Machine-learning estimates, not calculations

formula; method; remark; W_sep [J/m^2]
Ama2 Sr2GeSe4(010) on P42/nmc ZrO2(100); surrogate r²SCAN+rVV10; -; 0.78
B32 LiGa(100) on top of rhombohedral SrSn2As2(0001); surrogate r²SCAN+rVV10; -; 0.59
cubic TmAu(100) on top of orthorhombic antiperovskite Ba3GeO(010); surrogate r²SCAN+rVV10; this method failed a lab check: work of separation; 1.34
Cmcm Zr3AlN(010) on P63/mcm Hf5Al3N(10-10); surrogate r²SCAN+rVV10; -; 3.76
face-centered cubic Pt(100) on top of tetragonal CuAlS2(110); surrogate r²SCAN+rVV10; this method failed a lab check: work of separation; 2.05
hexagonal Nb3Te4(10-10) on top of B2 TmTl(110); surrogate r²SCAN+rVV10; -; 1.65
cubic ThN(111) on top of rutile-type RuO2(100); surrogate r²SCAN+rVV10; -; 6.24
P63/mmc Zr3Al3C5(0001) on Fm-3m BaO(100); surrogate r²SCAN+rVV10; this method failed a lab check: work of separation; 0.98
hexagonal Ru(10-10) on top of monoclinic BiO2(100); surrogate r²SCAN+rVV10; this method failed a lab check: work of separation; 2.23
cubic Mo3Ga(111) on top of tetragonal LuPO4(100); surrogate r²SCAN+rVV10; this method failed a lab check: work of separation; 1.29
Cmmm Ta5B6(010) on Pm-3m YMg(110); surrogate r²SCAN+rVV10; -; 3.67
tetragonal MoSi2(001) on top of B1 NdSb(100); surrogate r²SCAN+rVV10; -; 1.81
γ-Ni(110) on top of hexagonal WC(11-20); surrogate r²SCAN+rVV10; -; 4.08
tetragonal TiAl(001) on top of monoclinic BiSe2(100); surrogate r²SCAN+rVV10; this method failed a lab check: work of separation; 3.81
cubic ZrN(100) on top of tetragonal BaCu2O2(112); surrogate r²SCAN+rVV10; this method failed a lab check: work of separation; 1.81
Fm-3m LuS(100) on R-3m NaYS2(10-14); surrogate r²SCAN+rVV10; this method failed a lab check: work of separation; 0.49
cubic TaN(100) on top of orthorhombic Cs2P3(001); surrogate r²SCAN+rVV10; this method failed a lab check: work of separation; 0.29
Cmcm VB(010) on Ima2 Sr2In2O5(100); surrogate r²SCAN+rVV10; this method failed a lab check: work of separation; 2.97
Fm-3m VN(100) on Fm-3m PbSe(100); surrogate r²SCAN+rVV10; this method failed a lab check: work of separation; 0.68
I4/mmm Pt2Si(112) on Fm-3m NaH(100); surrogate r²SCAN+rVV10; this method failed a lab check: work of separation; 1.11
I41/amd Mo2N(101) on Pm-3m NiAl(110); surrogate r²SCAN+rVV10; -; 3.96
orthorhombic ZrGe2(010) on top of tetragonal ZnGeAs2(100); surrogate r²SCAN+rVV10; this method failed a lab check: work of separation; 1.62
Pm-3m Sr3SnO(100) on P21/m Pt6Si5(001); surrogate r²SCAN+rVV10; -; 2.06
monoclinic Ni3Sn4(20-1) on top of cubic MgTe2(110); surrogate r²SCAN+rVV10; this method failed a lab check: work of separation; 1.41
tetragonal MoSi2(001) on top of hexagonal Hf(10-11); surrogate r²SCAN+rVV10; -; 4.19
Na(110)/PdCoO2(01−12) interface; surrogate r²SCAN+rVV10; this method has passed no lab check, and failed one on pairs that react; 1.45
tetragonal Ti5Se4(110) on top of tetragonal CuInSe2(101); surrogate r²SCAN+rVV10; this method failed a lab check: work of separation; 0.63
Nb(110)/GaPO4(01−12) interface; surrogate r²SCAN+rVV10; this method failed a lab check: a work of adhesion's change between two substrates; 2.27
defect chalcopyrite ZnIn2Se4(100) on top of tetragonal SnO(001); surrogate r²SCAN+rVV10; -; 0.2
tetragonal Mn2Au(103) on top of tetragonal Sn(101); surrogate r²SCAN+rVV10; -; 1.91
cubic LaRu2(110) on top of α-CaF2(110); surrogate r²SCAN+rVV10; this method failed a lab check: work of separation; 1.04
3C-Ag(111) on top of tetragonal Ti2N(110); surrogate r²SCAN+rVV10; -; 2.77